{"formula": "MgFeAlO₄", "sg": "Imma, orthorhombic", "xc": "ML-HSE06 hybrid DFT", "ε∞": 3.62}
{"formula": "Mg₇GeTe₂P₁₂N₂₄", "sg": "R3, rhombohedral", "xc": "ML-r2SCAN meta-GGA", "conduction-band effective mass [m_0]": 1.83}
{"formula": "SrScPt₂Ga", "sg": "I4̄m2, tetragonal", "xc": "ML-r2SCAN meta-GGA", "shear modulus G [GPa]": 25.5}
{"formula": "Sc₂Mo₇C₉", "sg": "P6̄m2, hexagonal", "case": "carbon interstitial migration, path: the easiest", "xc": "ML-r²SCAN on a learned potential's paths", "Em [eV]": 1.03}
{"formula": "Ba₅Cr₅Sn", "sg": "P6̄m2, hexagonal", "case": "Cr–Sn antisite pair, charge: 0", "xc": "ML-r2SCAN meta-GGA", "E_f (close antisite pair) [eV]": 1.77}
{"formula": "Rb₂ZrSi₂O₇", "sg": "C2/c, monoclinic", "xc": "ML-r2SCAN meta-GGA", "static relative permittivity": 9.8}
{"formula": "BaTcO₃", "sg": "C2/m, monoclinic", "xc": "ML-r2SCAN meta-GGA", "heat of formation [eV/atom]": -2.31}
{"formula": "solid solution of chromium in silver at a temperature of 700 K", "xc": "ML-r2SCAN meta-GGA", "free energy of grain boundary segregation [eV]": -0.03}